Estimated by a model fitted to DFT

compound & symmetry & case & theory & result \\
\hline
tetragonal SrTiO3 & I4/mcm & Ge on Ti's site next to W on Ti's site & surrogate HSE & binding energy (positive if they attract) (Ge_Ti(0) + W_Ti(0) → Ge_Ti–W_Ti(0)) -0.13 eV \\
zinc-blende GaAs & F-43m & Te on As's site next to interstitial Ga & ML-estimated HSE & binding energy (positive if they attract) (between neutral defects) -0.03 eV \\